amorphous 32.8Al2O3–33.6SiO2–13.1K2O–20.4ZrO2 (mol%) / ML-r²SCAN+rVV10 (remark: a learned potential made the glass) / volumetric mass density 2.9 g cm⁻³
ZnC3O3N5H5 (#9) / ML-r²SCAN and HSE06 / static ε_r 4.7
La2Sn2O7 (100)/PbSb2O6 (10-12) / ML-r²SCAN+rVV10 with HSE06 band edges / valence band offset of La2Sn2O7 with respect to PbSb2O6 -0.6 eV
GaN (0001) covered by WP2 / ML-r2SCAN / areal energy density of the interface 2.0 J m⁻²
amorphous 52.7B2O3–32.1HfO2–15.3SiO2 (mol%) / ML-r²SCAN+rVV10 (remark: a learned potential made the glass) / Young's modulus E 52 GPa
AlCs5P4S12 (#84) / ML-r²SCAN+rVV10 / hole effective mass 3 m0
Sn2Sr3O7 (#115), Ir replacing Sr / an ML model of the study of a defect (r²SCAN, against HSE06's band edges, with one trapped carrier's self-interaction removed) (remark: further charges may be stable) / formation energy of the defect with the Fermi level at mid-gap, under growth conditions that favour it 2.2 eV
MnBiCaO5 (#15) / ML-r²SCAN+U / compression modulus 70 GPa